Surrogate-model predictions

film of tetragonal NbRu(110) on hexagonal MoP(10-11) by ML-estimated r2SCAN+rVV10 -> ideal work of separation 4.65 J m-2